Surrogate-model predictions

{"formula": "polar orthorhombic HfO2", "case": "Ru_int(+1)", "xc": "surrogate r2SCAN", "migration barrier [eV]": 2.55}